Rough figures, taken from calculations and perturbed at random

Task: estimate the approximate HSE06 result for the Ta_Hf-H_i pair in monoclinic HfO2.
Answer: E_C − ε(+2/0) 2.06 eV